Estimates for ideal, clean interfaces

[surrogate r²SCAN+rVV10] TiN(001) coating on NiSi(011) (MnP structure) (remark: this method has passed no lab check, and failed one on pairs that react): work of separation = 1.74 J/m²
[surrogate r²SCAN+rVV10] Pnnm PtO2(010) on top of Fm-3m SrS(100): work of separation = 1 J/m²